NaHf3Zr3TlN2 (P4/mmm), (112) surface
functional: ML-r2SCAN
WF: 3.4 eV

Sn6Mg5K4 (Cmc21)
functional: ML-r2SCAN
estimated electronic band gap: 0.0 eV